Surrogate-model predictions

P-6m2 TaN(11-20) on I41/amd TbPO4(110) by estimated r²SCAN+rVV10 (remark: this method failed a lab check: work of separation) → ideal work of separation 2.1 J/m²
hexagonal AlN (0001)A covered by hexagonal Tl (0001) by estimated r²SCAN+rVV10 (remark: this method failed a lab check: work of separation) → ideal work of separation 1.5 J/m²
P63/mmc V2AlC(0001) on Fm-3m HoTe(100) by estimated r²SCAN+rVV10 → ideal work of separation 2.4 J/m²
cubic NbN (100) covered by cubic Ta3Al2C (100) by estimated r²SCAN+rVV10 → ideal work of separation 3.7 J/m²
rhombohedral NaLuS2 (10-14) covered by W (100) [Im-3m] by estimated r²SCAN+rVV10 (remark: this method failed a lab check: work of separation) → ideal work of separation 1.6 J/m²
cubic ScAl3 (100) covered by tetragonal CoPt (100) by estimated r²SCAN+rVV10 → ideal work of separation 4.3 J/m²
hexagonal Ru (10-10) covered by orthorhombic MoGe2 (101) by estimated r²SCAN+rVV10 → ideal work of separation 4.1 J/m²
cubic Ti2C (111) covered by cubic Ag (111) by estimated r²SCAN+rVV10 → ideal work of separation 3.3 J/m²
cubic KI (100) covered by hexagonal CdSe (10-10) by estimated r²SCAN+rVV10 → ideal work of separation 0.3 J/m²
Imma BaAg2(112) on P-3m1 CaMg2N2(0001) by estimated r²SCAN+rVV10 (remark: this method failed a lab check: work of separation) → ideal work of separation 0.9 J/m²
trigonal HfSe2 (0001) covered by monoclinic Ag2ZnSiS4 (010) by estimated r²SCAN+rVV10 → ideal work of separation 0.3 J/m²
cubic ThTe (100) covered by tetragonal Nb5Se4 (110) by estimated r²SCAN+rVV10 → ideal work of separation 2.3 J/m²